Estimated by a model fitted to DFT

Within ML-predicted HSE06, Cd on Ga's site next to Lu on Ga's site in alpha-GaN is found to have a binding energy with the Fermi level at the valence band's top of 0.06 eV. The Li-on-Hf substitution in the first coordination shell of Sn occupying one Hf site in monoclinic HfO2 was studied in ML-estimated HSE06, where its binding energy of the -5 complex equals -0.83 eV.